Estimated by a model fitted to DFT

With ML-estimated HSE06, we obtain for a nearest-neighbor Hᵢ–K_Hf pair in baddeleyite-type HfO₂ (remark: shallow levels aren't counted) an Ec − ε(+2/+1) of 5.02 eV.